Properties predicted by machine learning for materials that may not exist (not simulated directly)

According to ML-r²SCAN, CaNiSbGe (R3m) has an ε″ (interband, 1.5 eV) of 15.2.

At the ML-r²SCAN level, MgZr5Ti2Ir (Im-3) shows an ε″ (interband, 1.5 eV) of 31.7.

At the ML-r²SCAN level, Pd9NiSb2 (I-42m) shows an ε″ (interband, 1.5 eV) of 32.7.

At the ML-r²SCAN level, LaPt3Al2 (P6/mmm) shows an ε″ (interband, 1.5 eV) of 15.4.

At the ML-r²SCAN level, Rh21InB20 (Pm-3m) shows an ε″ (interband, 1.5 eV) of 20.4.

At the ML-r2SCAN+rVV10 level, NdSn3Bi8Sb (P3m1) shows an ε″ (interband, 1.5 eV) of 49.7.

At the ML-r²SCAN level, CuGa (Pnma) shows an ε″ (interband, 1.5 eV) of 31.5.

According to ML-r²SCAN, YMgPt2Zn2 (P-3m1) has an ε″ (interband, 1.5 eV) of 21.0.

At the ML-r2SCAN+rVV10 level, Mg2CaCuAs (P-6) shows an ε″ (interband, 1.5 eV) of 12.3.

At the ML-r²SCAN level, Cl2NiRhPd4 (Amm2) shows an ε″ (interband, 1.5 eV) of 24.8.

At the ML-r²SCAN level, BaAu2MgGe (P4/nmm) shows an ε″ (interband, 1.5 eV) of 17.8.

According to ML-r²SCAN, LaRuAsF (P4/nmm) has an ε″ (interband, 1.5 eV) of 9.9.